* amorphous InSiO$_{x}$ (In:Si = 64:36): ML-r²SCAN (remark: a learned potential made the glass) static k value 11
* TlSeS2 (space group P1), Tl on S's site, in the growth that favours it most: ML-r2SCAN+rVV10 with HSE06 band edges (remark: further charges may be stable) defect formation enthalpy with the Fermi energy at midgap 1.1 eV
* film of indium(101) on tantalum(V) nitride (011): ML-r2SCAN+rVV10 with HSE06 band edges Φ$_{Bn}$ 0.0 eV
* amorphous YSiTaO$_{x}$ (Y:Si:Ta = 44:38:18): an ML model of a learned potential specific mass 4.7 g/cm3
* Ba$_{2}$ZrSe$_{4}$ (barium zirconium selenide) (space group I4/mmm), interstitial Se (Se$_{i}$) diffusion, path: the easiest: ML-HSE06 on a learned potential's paths E$_{mig}$ 0.4 eV
* MnNbFe$_{3}$Pd$_{2}$Pt$_{3}$ (space group P2$_{1}$/m): ML-r²SCAN unscreened plasma frequency 3.3 eV
* Zr$_{6}$Al$_{2}$N$_{5}$ (zirconium aluminum nitride) (space group C2/m): ML-r²SCAN ΔH$_{f}$ -1.5 eV/atom
* intermetallic Au$_{3}$Ir$_{5}$ (space group Cmmm), (0 0 1) surface plane: ML-r²SCAN work function 5.0 eV
* Ca6Cr5O15 (space group P1): ML-r2SCAN+U electron effective mass m* 14 mₑ
* Y$_{3}$Zr$_{2}$Mn$_{3}$N$_{7}$ (yttrium zirconium manganese nitride) (space group C2/m): ML-r²SCAN bulk modulus 171 GPa
* amorphous tin silicon oxide (Sn$_{0.92}$Si$_{0.08}$O$_{2}$): ML-r2SCAN+rVV10 (remark: a learned potential made the glass) E 120 GPa
* SiAs$_{4}$Se$_{8}$ (space group F$\bar{4}$3m): ML-r2SCAN+rVV10 electron effective mass m* 0.21 mₑ
* intermetallic CrCoRu$_{2}$ (space group P4/mmm): ML-r²SCAN unscreened plasma frequency 6.0 eV
* amorphous Al-Si-O-N (cation ratio Al:Si = 74:26, N/(N+O) = 0.5): ML-r2SCAN+rVV10 (remark: a learned potential made the glass) formation energy -2.2 eV/atom
* Li$_{3}$CuMo$_{2}$O$_{8}$ (lithium copper molybdenum oxide) (space group R3), at 300 kelvin: ML-r2SCAN+U k$_{L}$ (no isotope scattering) 1.2 W m⁻¹ K⁻¹
* Ca$_{3}$Cu$_{2}$Zn$_{2}$As$_{4}$ (calcium copper zinc arsenide) (space group P$\bar{3}$m1), Li substituting for Zn, under the most favorable growth conditions for the defect: ML-r2SCAN with HSE06 band edges (remark: further charges may be stable) defect formation enthalpy with the Fermi energy at midgap -0.8 eV
* Ho$_{2}$CF$_{2}$ (space group P$\bar{3}$m1), (0001) surface plane: ML-r2SCAN+rVV10 (remark: 4f levels left out) ionization potential (IP) 4.0 eV
* intermetallic PdAu$_{3}$ (space group Pm$\bar{3}$m): ML-r²SCAN predicted energy band gap 0.0 eV
* InIr6Ga5 (space group Cmmm): ML-r²SCAN unscreened plasma frequency 5.0 eV
* amorphous Si71Co29 oxynitride with 35% N: ML-r2SCAN+rVV10 (remark: a learned potential made the glass) E 119 GPa
* Hf$_{4}$ScC$_{4}$ (hafnium scandium carbide) (space group I4/m), (3 1 0) surface plane: an ML model of the study of adsorption in HSE06+D4 (starting from r2SCAN's structures) HSE06+D4 adsorption energy of hydrogen -1.2 eV
* CdZn$_{4}$Te$_{5}$ (cadmium zinc telluride) (space group P3m1), Se substituting for Te: an ML model of the study of a defect (r2SCAN+rVV10, against HSE06's band edges) (remark: further charges may be stable) ΔH$_{f}$ of the defect at E$_{F}$ = E$_{VBM}$ + E$_{g}$/2 in its most favorable growth limit 0.0 eV
* La$_{4}$AuAsS$_{2}$ (space group P2/m), (0 0 1) surface plane: ML-r2SCAN+rVV10 work function 3.4 eV
* titanium monosilicide (001) [Pnma] on top of HgCdTe$_{2}$(001) [P$\bar{4}$m2] [zincblende (100)]: ML-r2SCAN+rVV10 with HSE06 band edges (remark: this method failed a lab check) Φ$_{Bn}$ -0.3 eV
* MgAl$_{2}$GeN$_{4}$ (space group Pmn2$_{1}$): ML-r²SCAN isotopically pure average lattice thermal conductivity at room temperature (r2SCAN, BTE) 97 W m⁻¹ K⁻¹
* Rh2Te3 (space group R-3c): ML-PBEsol+SOC ρ(300 K) 55 μΩ cm
* TlNdS$_{2}$ (thallium neodymium sulfide) (space group R$\bar{3}$m), Rh substituting for S: ML-HSE (remark: further charges may be stable; 4f levels left out) ε(0/-) − E$_{v}$ 0.8 eV
* β-(Al$_{0.75}$Ga$_{0.25}$)$_{2}$O$_{3}$/β-Ga$_{2}$O$_{3}$ heterostructure grown on β-Sc$_{1.5}$Ga$_{0.5}$O$_{3}$($\bar{2}$01): an ML model of a dielectric-dependent hybrid+SOC (remark: this method failed a lab check) VBO (β-Al$_{1.5}$Ga$_{0.5}$O$_{3}$ − β-Ga$_{2}$O$_{3}$) -0.3 eV
* Y$_{2}$Sc$_{4}$Si$_{9}$ (yttrium scandium silicide) (space group C2/m): ML-r²SCAN ΔH$_{f}$ -0.7 eV/atom
* Al0.125Ga0.875N/In0.1875Al0.4375Ga0.375N on GaN(0001): ML-HSE06+SOC (remark: this method failed a lab check) CBO (In$_{0.1875}$Al$_{0.4375}$Ga$_{0.375}$N − Al$_{0.125}$Ga$_{0.875}$N) -0.2 eV
* MoSi$_{2}$N$_{4}$ monolayer in contact with antimony(01$\bar{1}$2): ML-r2SCAN+rVV10 with HSE06 band edges (remark: this method failed a lab check) Φ$_{Bn}$ 0.5 eV
* AuRe/a-HfO$_{2}$ interface: ML-r²SCAN (remark: a learned potential made the glass) rigid work of separation 0.6 J/m2